Surrogate-model predictions for materials that may not exist (not first-principles results).

KTlAuH3 in P63/mmc by ML-r²SCAN shifted to the HSE06 gap → η_max of an ideal 0.5 μm thick solar cell (direct transitions only) 15 %
indium selenoiodide in P21/c by ML-r²SCAN+rVV10 shifted to the HSE06 gap → η_max of an ideal 0.5 μm thick solar cell (direct transitions only) 8 %
Ba8Ca32Te35S5 in P1 by ML-r²SCAN shifted to the HSE06 gap with spin–orbit coupling → η_max of an ideal 0.5 μm thick solar cell (direct transitions only) 10 %
HfSe2I12 in Fdd2 by ML-r²SCAN+rVV10 shifted to the HSE06 gap → η_max of an ideal 0.5 μm thick solar cell (direct transitions only) 16 %
Mg2BN2F in P-6m2 by ML-r²SCAN shifted to the HSE06 gap → η_max of an ideal 0.5 μm thick solar cell (direct transitions only) 0 %
Na2SBr6 in Fm-3m by ML-r²SCAN+rVV10 shifted to the HSE06 gap → η_max of an ideal 0.5 μm thick solar cell (direct transitions only) 12 %
C28H26N4NiO10 in P-1 by ML-r²SCAN+rVV10 shifted to the HSE06 gap → η_max of an ideal 0.5 μm thick solar cell (direct transitions only) 1 %
CaZnPoO5 in C2/c by ML-r²SCAN+U shifted to the HSE06 gap → η_max of an ideal 0.5 μm thick solar cell (direct transitions only) 13 %
Se4H10ClNO in P-1 by ML-r²SCAN+rVV10 shifted to the HSE06 gap → η_max of an ideal 0.5 μm thick solar cell (direct transitions only) 1 %
AgPd2RuF8 in P-1 by ML-r²SCAN+rVV10 shifted to the HSE06 gap → η_max of an ideal 0.5 μm thick solar cell (direct transitions only) 25 %
SrBe4O5 in Pnna by ML-r²SCAN shifted to the HSE06 gap → η_max of an ideal 0.5 μm thick solar cell (direct transitions only) 0 %
Ba3In2O5Te in P4/mmm by ML-r²SCAN shifted to the HSE06 gap → η_max of an ideal 0.5 μm thick solar cell (direct transitions only) 13 %
Cs2CuIn3F12 in P-1 by ML-r²SCAN shifted to the HSE06 gap → η_max of an ideal 0.5 μm thick solar cell (direct transitions only) 7 %
CuCdS2 in P-4m2 by ML-r²SCAN+rVV10 shifted to the HSE06 gap → η_max of an ideal 0.5 μm thick solar cell (direct transitions only) 25 %
RbBaSbO4 in C222 by ML-r²SCAN shifted to the HSE06 gap → η_max of an ideal 0.5 μm thick solar cell (direct transitions only) 0 %
lithium chloride in Fm-3m by ML-r²SCAN shifted to the HSE06 gap → η_max of an ideal 0.5 μm thick solar cell (direct transitions only) 0 %
Ag2OsF6 in P-3m1 by ML-r²SCAN shifted to the HSE06 gap → η_max of an ideal 0.5 μm thick solar cell (direct transitions only) 5 %
CsNbWO5F2 in Pbcm by ML-r²SCAN shifted to the HSE06 gap with spin–orbit coupling → η_max of an ideal 0.5 μm thick solar cell (direct transitions only) 0 %
KNaGdScS4 in P2/m by ML-r²SCAN shifted to the HSE06 gap → η_max of an ideal 0.5 μm thick solar cell (direct transitions only) 2 %
K4Si9 in Cmmm by ML-r²SCAN shifted to the HSE06 gap → η_max of an ideal 0.5 μm thick solar cell (direct transitions only) 21 %
Sr6Pb5Se10S in Immm by ML-r²SCAN+rVV10 shifted to the HSE06 gap → η_max of an ideal 0.5 μm thick solar cell (direct transitions only) 23 %
Ba4AsPI2 in P2/m by ML-r²SCAN+rVV10 shifted to the HSE06 gap → η_max of an ideal 0.5 μm thick solar cell (direct transitions only) 25 %
Nb2W3Se4O22 in Pc by ML-r²SCAN shifted to the HSE06 gap → η_max of an ideal 0.5 μm thick solar cell (direct transitions only) 0 %
NH4Na(H2PO4)2 in P21/c by ML-r²SCAN+rVV10 shifted to the HSE06 gap → η_max of an ideal 0.5 μm thick solar cell (direct transitions only) 0 %
RbSn2(AsO4)3 in R-3c by ML-r²SCAN shifted to the HSE06 gap → η_max of an ideal 0.5 μm thick solar cell (direct transitions only) 0 %
Rb2Cu3TiF12 in P21/c by ML-r²SCAN shifted to the HSE06 gap → η_max of an ideal 0.5 μm thick solar cell (direct transitions only) 0 %
P22H12S in P21 by ML-r²SCAN+rVV10 shifted to the HSE06 gap → η_max of an ideal 0.5 μm thick solar cell (direct transitions only) 6 %
Al4In4AsP7 in Pmc21 by ML-r²SCAN+rVV10 shifted to the HSE06 gap → η_max of an ideal 0.5 μm thick solar cell (direct transitions only) 13 %
Ra3Ca4H20Ir2Pt2 in P-3m1 by ML-r²SCAN shifted to the HSE06 gap → η_max of an ideal 0.5 μm thick solar cell (direct transitions only) 7 %
Ba7Sr3Bi5At2Au3 in P213 by ML-r²SCAN+rVV10 shifted to the HSE06 gap → η_max of an ideal 0.5 μm thick solar cell (direct transitions only) 28 %
CsNaBeF4 in P21/m by ML-r²SCAN shifted to the HSE06 gap → η_max of an ideal 0.5 μm thick solar cell (direct transitions only) 0 %
K2LiTlCl6 in R3 by ML-r²SCAN+rVV10 shifted to the HSE06 gap → η_max of an ideal 0.5 μm thick solar cell (direct transitions only) 1 %